Estimates for ideal, clean interfaces

| formula | functional | remark | work of separation [J/m²] |
|---|---|---|---|
| rhombohedral KNdTe2(10-11) with a CsCl-type LiTl(100) overlayer | ML-predicted r²SCAN+rVV10 | this method failed a lab check: work of separation | 0.5 |
| fcc Pb(100) with a hexagonal La(0001) overlayer | ML-predicted r²SCAN+rVV10 | - | 1.8 |
| Pm-3m K3OI(100) on Fm-3m K2O(111) | ML-predicted r²SCAN+rVV10 | - | 0.4 |
| orthorhombic La2TiO5(001) with an orthorhombic CuTe(001) overlayer | ML-predicted r²SCAN+rVV10 | this method failed a lab check: work of separation | 0.4 |
| P21/c ZnAs2(100) on F-43m AlAs(100) | ML-predicted r²SCAN+rVV10 | - | 1.1 |
| Bi(0001)/GaPO4(01−12) | ML-predicted r²SCAN+rVV10 | this method failed a lab check: a work of adhesion's change between two substrates | 0.3 |
| InSe(0001) (P6_3/mmc) with a monoclinic Pt6Si5(001) overlayer | ML-predicted r²SCAN+rVV10 | this method failed a lab check: work of separation | 0.6 |
| β′-NbRu(101) with a trigonal Ta2C(01-11) overlayer | ML-predicted r²SCAN+rVV10 | - | 4.4 |
| hexagonal SrIn2P2(0001) with a hexagonal WB2(0001) overlayer | ML-predicted r²SCAN+rVV10 | this method failed a lab check: work of separation | 2.6 |
| cubic GaAs(110) with a tetragonal NbP(101) overlayer | ML-predicted r²SCAN+rVV10 | this method failed a lab check: work of separation | 1.5 |
| Cr(110)/MoSi-terminated Mo3Si(001) | ML-predicted r²SCAN+rVV10 | this method has passed no lab check, and failed one on pairs that react | 4.6 |
| rhombohedral BiI3(0001) with a fcc Pd(111) overlayer | ML-predicted r²SCAN+rVV10 | this method failed a lab check: work of separation | 1 |
| R-3 ZnPdF6(0001) on I-42d SiO2(101) | ML-predicted r²SCAN+rVV10 | - | 1.3 |
| Ni(001)/Ta3N5(110) | ML-predicted r²SCAN+rVV10 | this method failed its lab check | 2.5 |
| L12 Ni3Si(100) with an AlB2-type YSi2(11-20) overlayer | ML-predicted r²SCAN+rVV10 | - | 3.8 |
| orthorhombic AlGaN2(100) [wurtzite (11-20)] with an orthorhombic Si2N2O(110) overlayer | ML-predicted r²SCAN+rVV10 | - | 3.3 |
| cubic Cu3Au(111) with a fcc Rh(111) overlayer | ML-predicted r²SCAN+rVV10 | - | 4.1 |
| tetragonal ZnGa2Te4(100) with a hexagonal MoN(10-10) overlayer | ML-predicted r²SCAN+rVV10 | this method failed a lab check: work of separation | 1 |
| La(001)/LaB6(111) | ML-predicted r²SCAN+rVV10 | this method has passed no lab check, and failed one on pairs that react | 2 |
| orthorhombic Nb5B6(010) with a tetragonal Nb3B2(100) overlayer | ML-predicted r²SCAN+rVV10 | - | 5.6 |
| Pnnm CrB4(001) on P63/mmc Tc(0001) | ML-predicted r²SCAN+rVV10 | - | 5.3 |
| P4/mmm TiAl(110) on Pm-3m SmRh(111) | ML-predicted r²SCAN+rVV10 | - | 3.5 |
| cubic BeS(110) with a cubic ZnSe(110) overlayer | ML-predicted r²SCAN+rVV10 | - | 0.2 |
| hexagonal MoTe2(0001) with a cubic NiMnSb(100) overlayer | ML-predicted r²SCAN+rVV10 | this method failed a lab check: work of separation | 1.1 |
| monoclinic ZrTe3(001) with a cubic HfRu(110) overlayer | ML-predicted r²SCAN+rVV10 | - | 1.8 |
| P63/mmc V2AlC(0001) on P4/nmm LiOH(001) | ML-predicted r²SCAN+rVV10 | this method failed a lab check: work of separation | 0.6 |
| monoclinic As2Te3(001) with a cubic CdS(110) overlayer | ML-predicted r²SCAN+rVV10 | - | 0.3 |
| CaFe2O4-type SrY2O4(100) with a cubic CoGa(111) overlayer | ML-predicted r²SCAN+rVV10 | this method failed a lab check: work of separation | 1.1 |
| rhombohedral CrGeTe3(0001) with an orthorhombic Pd3Te2(021) overlayer | ML-predicted r²SCAN+rVV10 | this method failed a lab check: work of separation | 0.6 |
| Fm-3m Co(111) on Fd-3m Ge(100) | ML-predicted r²SCAN+rVV10 | this method failed a lab check: work of separation | 2.4 |
| fcc Al(100) with a CsCl-type PrHg(111) overlayer | ML-predicted r²SCAN+rVV10 | - | 1.9 |
| triclinic HfZrO4(001) [baddeleyite (001)] with a hexagonal Ta5N6(10-10) overlayer | ML-predicted r²SCAN+rVV10 | this method failed a lab check: work of separation | 2.9 |